Estimates, from a fitted model

Each compound, then its ML-estimated Young modulus [GPa]
S$_{4}$TiZr: 63
Fm-3m V0.19Ta0.81C: 503
Zr$_{1.2}$Ti$_{0.8}$O$_{4}$: 230
Re0.8Pt0.2: 480
Cr$_{0.03}$Fe$_{2.97}$C: 200
Li$_{2}$Se$_{2}$PdO$_{8}$: 44
GdNi$_{3}$C (Pm-3m, no. 221): 160
Sm$_{2}$CaAl$_{2}$O$_{7}$ (I4/mmm, no. 139): 260
Si$_{4}$Ni$_{3}$: 200
SrZnSi: 90
GdNb$_{8}$Ti$_{3}$S$_{8}$O$_{5}$: 180
Cu$_{2}$GaMn: 110
NiTaV (Im-3m, no. 229): 220
Ti0.1W0.9C: 590
Co$_{71}$Si$_{29}$: 240
Au$_{0.6}$Mg$_{0.4}$Sn$_{2}$: 61
Nb$_{2.78}$B$_{1.22}$: 380
Cd$_{3}$In$_{4}$Ni$_{2}$S$_{11}$: 62
Hf3Ge0.89Si0.11C2: 300
SrCr$_{3}$: 72
Co$_{2}$Ce$_{3}$B$_{2}$O$_{3}$: 170
Ta$_{0.54}$Fe$_{0.3}$Ga$_{0.008}$Al$_{0.152}$ (R-3m, no. 166): 250
BaNa$_{2}$Ge: 31
R3 SnRh5: 240
YSiBC$_{2}$ (P4/mbm, no. 127): 220
Zr$_{1.1}$Ti$_{0.9}$O$_{4}$: 230
Hf$_{0.85}$Zr$_{0.15}$: 130
Yb$_{2}$GaSi$_{2}$: 110
TiC$_{0.28}$N$_{0.72}$: 470
BiAu: 47
RhNbFe: 260
Fe2MoAs4: 180